Calculated results with some random noise added

According to approximate HSE06, a complex of Ti substituting for Ga and the Cl_O substitutional defect at nearest-neighbour separation in beta-Ga2O3 has a binding energy (Fermi level at the conduction band's bottom) of -0.01 eV.

At the approximate HSE06 level, the Si_N-H_i complex in β-Si3N4 shows a binding energy (positive if they attract) (Si_N(+1) + H_i(+1) → Si_N–H_i(+2)) of -0.72 eV.